Estimated by a model fitted to DFT

compound & symmetry & system & theory & remark & result \\
\hline
m-HfO2 & - & complex of an In_Hf substitution and an O_i interstitial & surrogate HSE06 & - & association energy for In_Hf(-1) + O_i(+1) → In_Hf–O_i(0) 0.57 eV \\
4H-SiC & P63mc & complex of the N interstitial and Cl at a site normally held by C at nearest-neighbour separation & ML-predicted HSE06 & shallow levels aren't counted & E_C − ε(+2/+1) 1.15 eV \\